## cubic NiH₂ (nickel dihydride) (Fm3̄m)
ML-DFT (r2SCAN) results
small-sphere absorption in water over the 700–1350 nm range: 7.04 μm²/μm³

## monoclinic In₂CaBa₂Sb₄ (C2/m)
ML-r²SCAN+rVV10 results
small-sphere absorption in water over the 700–1350 nm range: 3.35 μm²/μm³

## tetragonal Hf₂Y₃LaN₆ (I4mm)
ML-DFT (r2SCAN) results
small-sphere absorption in water over the 700–1350 nm range: 27.6 μm²/μm³

## triclinic Au₃MoNi₂Nb₅Y (P1)
ML-DFT (r2SCAN) results
small-sphere absorption in water over the 700–1350 nm range: 3.83 μm²/μm³

## monoclinic Ni₄Ge₄NO₃ (Cm)
ML-DFT (r2SCAN) results
small-sphere absorption in water over the 700–1350 nm range: 5.73 μm²/μm³

## Mo4PdAu (P2/m)
ML-DFT (r2SCAN) results
small-sphere absorption in water over the 700–1350 nm range: 3.17 μm²/μm³

## tetragonal Rh₅NbHf₄ (P4/mmm)
ML-DFT (r2SCAN) results
small-sphere absorption in water over the 700–1350 nm range: 5.55 μm²/μm³

## cubic Ir₂Np (Fd3̄m)
ML-DFT (r2SCAN) results
small-sphere absorption in water over the 700–1350 nm range: 2.99 μm²/μm³

## tetragonal InZnPtU (I4₁/amd)
ML-DFT (r2SCAN) results
small-sphere absorption in water over the 700–1350 nm range: 4.45 μm²/μm³

## ScRu2Bi (Fm-3m)
ML-DFT (r2SCAN) results
small-sphere absorption in water over the 700–1350 nm range: 2.33 μm²/μm³

## monoclinic Y₆GeSn₂Se₃ (C2/m)
ML-DFT (r2SCAN) results
small-sphere absorption in water over the 700–1350 nm range: 7.37 μm²/μm³

## tetragonal Ag₄Hf (I4/m)
ML-DFT (r2SCAN) results
small-sphere absorption in water over the 700–1350 nm range: 3.89 μm²/μm³